Predictions of a model fitted to DFT for known or invented materials (not first-principles results)

Compound	Symmetry	Theory	Shear modulus [GPa]
CrFe3Li4O8	P-1, #2	ML-r2SCAN+U	87
UCs4Cl7	C2/m, #12	ML-r2SCAN+U+rVV10	5.8
ScCaF5	Immm, #71	ML-r2SCAN	29.5
Zr2Co4ReNi10	P4/mmm	ML-r2SCAN	91